ML estimates.

When Ru<sub>2</sub>MnBi<sub>5</sub> (I4/mmm, #139) is calculated with ML-r2SCAN, the Drude plasma energy ħΩ_p is 3.3 eV.